# Output of a DFT surrogate for real and hypothetical materials (not simulated directly)

crystal  symmetry  theory  r2SCAN gap with SOC [eV]
Ca2Tc2B6As2H13Cl13  P1  ML-r2SCAN + SOC  1.59